Machine-learning estimates, not calculations

ML-estimated r²SCAN+rVV10 predicts that Ag(111) on Sr-ended SrSnO3(010) (orthorhombic perovskite structure) (remark: this method failed a lab check: a work of adhesion's change between two substrates) has a work of separation of 0.68 J/m^2.
ML-estimated r²SCAN+rVV10 gives cubic copper(110)/orthorhombic strontium carbonate (001) (remark: this method failed a lab check: work of separation) a work of separation of 0.64 J/m^2.
ML-estimated r²SCAN+rVV10 predicts that cubic holmium arsenide (100)/cubic zinc selenide (100) (remark: this method failed a lab check: work of separation) has a work of separation of 1.03 J/m^2.
ML-estimated r²SCAN+rVV10 predicts that P63/mmc TiSe(10-10) on P42/mnm MoO2(100) has a work of separation of 0.88 J/m^2.